Machine-learning estimates, not calculations

## Sb(0001) in contact with Cu2O(111)
ML-r²SCAN+rVV10 results
remark: this method failed a lab check: a work of adhesion's change between two substrates
work of separation: 0.89 J/m²

## NbRu(110)/MoO3(100) junction
ML-r²SCAN+rVV10 results
remark: this method failed a lab check: work of separation
work of separation: 2.42 J/m²

## TiW(110) [bcc (110)]/SiC(110) [F-43m] junction
ML-r²SCAN+rVV10 results
remark: this method failed a lab check: work of separation
work of separation: 5.12 J/m²

## Fm-3m Ca(110) on Fm-3m Rb2S(111)
ML-r²SCAN+rVV10 results
remark: this method failed a lab check: work of separation
work of separation: 0.39 J/m²

## Pm-3m SmRh(111) on Pm-3m CsAu(110)
ML-r²SCAN+rVV10 results
remark: this method failed a lab check: work of separation
work of separation: 1.23 J/m²

## LaNi2(100)/FeAs2(101) junction
ML-r²SCAN+rVV10 results
remark: this method failed a lab check: work of separation
work of separation: 2.64 J/m²

## ScGe(001)/ThO2(111) junction
ML-r²SCAN+rVV10 results
remark: this method failed a lab check: work of separation
work of separation: 1.13 J/m²

## Ni3Sn4(20-1)/LaCu2(0001) junction
ML-r²SCAN+rVV10 results
work of separation: 2.52 J/m²

## Tl(0001) in contact with PbWO4(101)
ML-r²SCAN+rVV10 results
remark: this method failed a lab check: a work of adhesion's change between two substrates
work of separation: 0.45 J/m²

## La10Si8O3(10-10)/YB12(111) junction
ML-r²SCAN+rVV10 results
work of separation: 3.1 J/m²

## Pm-3m TiRe(111) on R-3m CdCl2(0001)
ML-r²SCAN+rVV10 results
remark: this method failed a lab check: work of separation
work of separation: 0.57 J/m²

## Mo2N(101)/Li(110) junction
ML-r²SCAN+rVV10 results
work of separation: 2.56 J/m²

## CuBSe2(110)/ZrCl2(0001) junction
ML-r²SCAN+rVV10 results
work of separation: 0.22 J/m²

## Ti2O(10-10)/cubic GaN(110) junction
ML-r²SCAN+rVV10 results
remark: this method failed a lab check: work of separation
work of separation: 3.54 J/m²

## P63/mmc MnAs(10-10) on P63/mmc Ti(0001)
ML-r²SCAN+rVV10 results
work of separation: 3.2 J/m²

## Ru5Si3(010)/Rb2HgO2(101) junction
ML-r²SCAN+rVV10 results
remark: this method failed a lab check: work of separation
work of separation: 0.92 J/m²